Surrogate-model predictions

| Crystal | Functional | Work of separation [J/m²] |
|---|---|---|
| MnPt(101) [P4/mmm]/Sn(100) [I4_1/amd] | estimated r2SCAN+rVV10 | 2.2 |
| LiTl(110) [Pm-3m]/W2C(111) [Pbcn] | estimated r2SCAN+rVV10 | 2.44 |